Mg3Al6ZnRh2 in Cm / ML-DFT-r2SCAN / reflectivity at 650 nm 59.2 %
monoclinic Hf₂Ni₄Cu₃ in C2/m / ML-DFT-r2SCAN / reflectivity at 650 nm 57.3 %
La2Sc2TiTl5Pb in Cmmm / ML-DFT-r2SCAN / reflectivity at 650 nm 57.2 %
rhombohedral Rh₂AgGe₄ in R3̄m / ML-DFT-r2SCAN / reflectivity at 650 nm 57.4 %
hexagonal Se₆CoBi₂ in P6̄2m / ML-DFT-r2SCAN / reflectivity at 650 nm 44.8 %
hexagonal TiCo₆Sn₆ in P6/mmm / ML-DFT-r2SCAN / reflectivity at 650 nm 49.7 %
CaTiPt2 in P4/mmm / ML-DFT-r2SCAN / reflectivity at 650 nm 56.9 %
tetragonal NdMnNiC₂ in I4̄m2 / ML-DFT-r2SCAN / reflectivity at 650 nm 51.6 %
tetragonal Lu₂Cu₄ZnAl₃ in P4̄m2 / ML-DFT-r2SCAN / reflectivity at 650 nm 76.2 %
tetragonal SmGa₆ in P4/nbm / ML-DFT-r2SCAN / reflectivity at 650 nm 63.7 %
Pt6Rh5Si in Cmmm / ML-DFT-r2SCAN / reflectivity at 650 nm 74.4 %
Ca2LaAl2In10Ag15 in Imm2 / ML-DFT-r2SCAN / reflectivity at 650 nm 70.4 %
hexagonal SrCu₂Co₃ in P6/mmm / ML-DFT-r2SCAN / reflectivity at 650 nm 58.9 %
orthorhombic Hf₂IrPt₅ in Pbam / ML-DFT-r2SCAN / reflectivity at 650 nm 52.4 %
tetragonal NbMnCuPt in P4̄m2 / ML-DFT-r2SCAN / reflectivity at 650 nm 57.1 %
tetragonal YWMnSi₂ in I4̄m2 / ML-DFT-r2SCAN / reflectivity at 650 nm 50.6 %